# Values estimated by a neural network for materials that may not exist (not simulated directly)

1. amorphous Ge14As32Sb32Se22 (at.%): ML-r2SCAN+rVV10 (remark: a learned potential made the glass) density 5.33 g cm⁻³
2. (101) V2Co3B2 surface (Cmmm): ML-r2SCAN meta-GGA workfunction 4.79 eV